Surrogate-model predictions

When Sc on Hf's site next to interstitial Na in monoclinic HfO2 in P21/c is calculated with ML-predicted HSE06, the complex binding energy for (Sc(Hf)-Naᵢ)⁰ formed from Sc(Hf)⁻ + Naᵢ⁺ (energy cost of separating the pair) is 0.53 eV.
When C on Zr's site next to Si on Zr's site in monoclinic ZrO2 in P21/c is calculated with estimated HSE06, the complex binding energy for (C(Zr)-Si(Zr))⁵⁻ formed from C(Zr)⁴⁻ + Si(Zr)⁻ (energy cost of separating the pair) is 0.64 eV.
We ran ML-estimated HSE06 on C on N's site next to Se on N's site in h-BN in P63/mmc and found that its complex binding energy for neutral defects (energy cost of separating the pair) is 3.74 eV.
When the Pd(Si)–Liᵢ pair in zinc-blende SiC is calculated with ML-HSE06, the complex binding energy for EF at the VBM (energy cost of separating the pair) is 0.09 eV.
When the Re(Si)–Cᵢ pair in α-quartz SiO₂ is calculated with surrogate HSE06, the complex binding energy for neutral defects (energy cost of separating the pair) is 2.73 eV.
We ran ML-estimated HSE06 on the As(O)–V(O) pair in α-Al₂O₃ and found that its complex binding energy for (As(O)-V(O))³⁻ formed from As(O)⁻ + V(O)²⁻ (energy cost of separating the pair) is 0.9 eV.
When Ca on Mo's site next to a vacancy of Mo in 2H-MoS2 in P63/mmc is calculated with surrogate HSE06, the complex binding energy for (Ca(Mo)-V(Mo))⁰ formed from Ca(Mo)⁰ + V(Mo)⁰ (energy cost of separating the pair) is 2.41 eV.
We ran estimated HSE06 on F on N's site next to Li on Si's site in Si2N2O in Cmc21 and found that its complex binding energy for EF at midgap (energy cost of separating the pair) is 4.23 eV.
We ran ML-predicted HSE06 on the Ga(O)–Fᵢ pair in bixbyite Sc₂O₃ and found that its complex binding energy for (Ga(O)-Fᵢ)²⁻ formed from Ga(O)⁻ + Fᵢ⁻ (energy cost of separating the pair) is 0.62 eV.
When the Sn(C)–Mnᵢ pair in C in Fd3̄m is calculated with ML-predicted HSE06, the complex binding energy for (Sn(C)-Mnᵢ)⁺ formed from Sn(C)⁰ + Mnᵢ⁺ (energy cost of separating the pair) is 0.72 eV.
When the Pt(Si)–Mnᵢ pair in c-Si is calculated with surrogate HSE06, the complex binding energy for (Pt(Si)-Mnᵢ)⁻ formed from Pt(Si)⁻ + Mnᵢ⁰ (energy cost of separating the pair) is 1.46 eV.
We ran ML-predicted HSE06 on the Be(Ti)–V(O) pair in anatase TiO₂ and found that its complex binding energy for neutral defects (energy cost of separating the pair) is 5.86 eV.
When the Ga(Hf)–La(Hf) pair in HfSiO₄ in I4₁/amd is calculated with ML-predicted HSE06, the complex binding energy for EF at the VBM (energy cost of separating the pair) is 0.42 eV.
When the Te(O)–Hᵢ pair in beta-Ga₂O₃ in C2/m is calculated with ML-predicted HSE06, the complex binding energy for (Te(O)-Hᵢ)⁺ formed from Te(O)⁰ + Hᵢ⁺ (energy cost of separating the pair) is 0.13 eV.
We ran ML-predicted HSE06 on the Cd(Al)–Zr(Al) pair in w-AlN and found that its complex binding energy for (Cd(Al)-Zr(Al))⁻ formed from Cd(Al)⁻ + Zr(Al)⁰ (energy cost of separating the pair) is 0.2 eV.
We ran ML-predicted HSE06 on the Ge(Sn)–V(O) pair in tetragonal rutile SnO₂ and found that its complex binding energy for (Ge(Sn)-V(O))²⁺ formed from Ge(Sn)⁰ + V(O)²⁺ (energy cost of separating the pair) is 0.45 eV.
When the Fᵢ–Niᵢ pair in hexagonal GaN is calculated with estimated HSE06, the complex binding energy for (Fᵢ-Niᵢ)⁻ formed from Fᵢ⁻ + Niᵢ⁰ (energy cost of separating the pair) is 0.43 eV.
When the Li(Zn)–Kᵢ pair in InGaZnO₄ in P2/m (ordered mixed crystal) is calculated with ML-HSE06, the complex binding energy for (Li(Zn)-Kᵢ)⁺ formed from Li(Zn)⁰ + Kᵢ⁺ (energy cost of separating the pair) is 0.32 eV.
We ran surrogate HSE06 on the C(Sr)–Crᵢ pair in tetragonal SrTiO₃ and found that its complex binding energy for (C(Sr)-Crᵢ)⁰ formed from C(Sr)⁰ + Crᵢ⁰ (energy cost of separating the pair) is 1.77 eV.
When the C(Al)–Ge(La) pair in rhombohedral LaAlO₃ in R3̄c is calculated with ML-estimated HSE06, the complex binding energy for (C(Al)-Ge(La))³⁺ formed from C(Al)²⁺ + Ge(La)⁺ (energy cost of separating the pair) is 0.72 eV.
We ran surrogate HSE06 on the Be(Hf)–La(Zr) pair in ordered Hf₀.₅Zr₀.₅O₂ in Pc (ordered mixed crystal) and found that its complex binding energy for EF at the CBM (energy cost of separating the pair) is 0.25 eV.
We ran estimated HSE06 on the Sc(W)–Sn(W) pair in tungstenite (WS₂) in P6₃/mmc and found that its complex binding energy for EF at the VBM (energy cost of separating the pair) is 0.07 eV.
When the Be(Si)–Cd(Si) pair in beta-Si₃N₄ is calculated with ML-predicted HSE06, the complex binding energy for neutral defects (energy cost of separating the pair) is 1.26 eV.
When the Zr(Ca)–Mnᵢ pair in CaF₂ in Fm3̄m is calculated with ML-HSE06, the complex binding energy for (Zr(Ca)-Mnᵢ)⁺ formed from Zr(Ca)⁺ + Mnᵢ⁰ (energy cost of separating the pair) is 0.99 eV.
When the B(Ga)–Clᵢ pair in zinc-blende GaAs is calculated with ML-HSE06, the complex binding energy for EF at midgap (energy cost of separating the pair) is 0.42 eV.